ML-r2SCAN+D3 predicts that a-Se₀.₄₈Ge₀.₄₂As₀.₁ (remark: a learned potential made the glass) has a predicted E_gap (excl. tail states) of 1.5 eV. ML-r2SCAN meta-GGA predicts that amorphous silicon yttrium aluminum oxynitride (Y/(Si+Y+Al) = 0.18, Al/(Si+Y+Al) = 0.07, N/(N+O) = 0.23) (remark: a learned potential made the glass) has a predicted band gap Eg including band-tail states of 3.8 eV. ML-r2SCAN+D3 gives a-S₀.₅₄Ga₀.₂₇Al₀.₁₉ (remark: a learned potential made the glass) a predicted E_gap (excl. tail states) of 2.7 eV. ML-HSE06 hybrid DFT gives amorphous Ru oxide (remark: a learned potential made the glass) a predicted band gap Eg including band-tail states of 3.3 eV. ML-r2SCAN meta-GGA gives a-Si₀.₆₃Al₀.₃₇O₁.₈₁ (remark: a learned potential made the glass) a predicted band gap Eg including band-tail states of 4.7 eV. ML-HSE06 hybrid DFT gives amorphous As78Sc12Y10 oxide (remark: a learned potential made the glass) a predicted band gap Eg including band-tail states of 4.6 eV. ML-HSE06 hybrid DFT gives amorphous Mg33Si32Al24Ti11 oxide (remark: a learned potential made the glass) a predicted band gap Eg including band-tail states of 4.7 eV. ML-r2SCAN+D3 gives a-S₀.₆₇Ge₀.₁₇Se₀.₁₆ (remark: a learned potential made the glass) a predicted E_gap (excl. tail states) of 2.3 eV. ML-HSE06 hybrid DFT predicts that amorphous silicon scandium magnesium oxynitride (Sc/(Si+Sc+Mg) = 0.13, Mg/(Si+Sc+Mg) = 0.1, N/(N+O) = 0.15) (remark: a learned potential made the glass) has a predicted band gap Eg including band-tail states of 4.7 eV. ML-HSE06 hybrid DFT predicts that a-Si₀.₅₈Al₀.₃₂Sc₀.₁O₁.₇₉ (remark: a learned potential made the glass) has a predicted band gap Eg including band-tail states of 5.7 eV. ML-r2SCAN+D3 gives a-Te₀.₃₆Sb₀.₃₃Ga₀.₃₁ (remark: a learned potential made the glass) a predicted E_gap (excl. tail states) of 1.2 eV. ML-r2SCAN meta-GGA gives a-Mg₀.₅₆Si₀.₂₈Ti₀.₁₆O₁.₄₄ (remark: a learned potential made the glass) a predicted band gap Eg including band-tail states of 3.4 eV. ML-HSE06 hybrid DFT gives amorphous Y71Sb29 oxide (remark: a learned potential made the glass) a predicted band gap Eg including band-tail states of 4.4 eV. ML-r2SCAN+D3 gives a-Se₀.₄₇Si₀.₂Sb₀.₁₆Ge₀.₀₉S₀.₀₈ (remark: a learned potential made the glass) a predicted E_gap (excl. tail states) of 1.7 eV. ML-HSE06 hybrid DFT gives a-Al₀.₅₅Sc₀.₂₆Ta₀.₁₉O₁.₆₉ (remark: a learned potential made the glass) a predicted band gap Eg including band-tail states of 5.1 eV. ML-HSE06 hybrid DFT predicts that amorphous Mg53Si27Sc16Ta4 oxide (remark: a learned potential made the glass) has a predicted band gap Eg including band-tail states of 5.3 eV. ML-HSE06 hybrid DFT gives a-S-Te-Sb (30 at.% Te and 20 at.% Sb, balance S) (remark: a learned potential made the glass) a predicted E_gap (excl. tail states) of 1.4 eV. ML-r2SCAN meta-GGA predicts that amorphous Si97Al3 oxide (remark: a learned potential made the glass) has a predicted band gap Eg including band-tail states of 5.2 eV. ML-r2SCAN+D3 predicts that a-S₀.₃₆Si₀.₃₁Te₀.₂₅Ge₀.₀₈ (remark: a learned potential made the glass) has a predicted E_gap (excl. tail states) of 1.9 eV. ML-r2SCAN meta-GGA predicts that amorphous silicon scandium oxynitride (Sc/(Si+Sc) = 0.06, N/(N+O) = 0.08) (remark: a learned potential made the glass) has a predicted band gap Eg including band-tail states of 4.0 eV. ML-HSE06 hybrid DFT predicts that a-Se₀.₇₃Ga₀.₁₄Si₀.₀₇S₀.₀₆ (remark: a learned potential made the glass) has a predicted E_gap (excl. tail states) of 2.0 eV. ML-r2SCAN meta-GGA gives amorphous strontium silicon tantalum oxynitride (Si/(Sr+Si+Ta) = 0.33, Ta/(Sr+Si+Ta) = 0.13, N/(N+O) = 0.15) (remark: a learned potential made the glass) a predicted band gap Eg including band-tail states of 3.3 eV. ML-r2SCAN meta-GGA gives amorphous lanthanum silicon aluminum oxynitride (Si/(La+Si+Al) = 0.35, Al/(La+Si+Al) = 0.23, N/(N+O) = 0.19) (remark: a learned potential made the glass) a predicted band gap Eg including band-tail states of 3.4 eV. ML-HSE06 hybrid DFT gives amorphous Ge54Te46 (remark: a learned potential made the glass) a predicted E_gap (excl. tail states) of 1.2 eV. ML-HSE06 hybrid DFT predicts that amorphous Mg68Ga16Si16 oxide (remark: a learned potential made the glass) has a predicted band gap Eg including band-tail states of 4.6 eV. ML-r2SCAN+D3 predicts that a-Se₀.₆₃Si₀.₃₄Ga₀.₀₃ (remark: a learned potential made the glass) has a predicted E_gap (excl. tail states) of 2.3 eV. ML-r2SCAN meta-GGA predicts that a-Si₀.₂₇Sc₀.₂₆Al₀.₂₆Y₀.₂₁O₁.₆₄ (remark: a learned potential made the glass) has a predicted band gap Eg including band-tail states of 4.4 eV. ML-r2SCAN meta-GGA gives amorphous silicon yttrium oxynitride (Y/(Si+Y) = 0.19, N/(N+O) = 0.05) (remark: a learned potential made the glass) a predicted band gap Eg including band-tail states of 4.2 eV. ML-HSE06 hybrid DFT gives a-Al₀.₈₆Ta₀.₁₄O₁.₆₄ (remark: a learned potential made the glass) a predicted band gap Eg including band-tail states of 5.2 eV. ML-HSE06 hybrid DFT predicts that amorphous Si47Y33Ta20 oxide (remark: a learned potential made the glass) has a predicted band gap Eg including band-tail states of 5.3 eV. ML-HSE06 hybrid DFT predicts that amorphous Mg61Al34Ga5 oxide (remark: a learned potential made the glass) has a predicted band gap Eg including band-tail states of 4.5 eV. ML-r2SCAN meta-GGA gives a-Mg₀.₇₉Sc₀.₁₆Ti₀.₀₅O₁.₁₃ (remark: a learned potential made the glass) a predicted band gap Eg including band-tail states of 3.4 eV.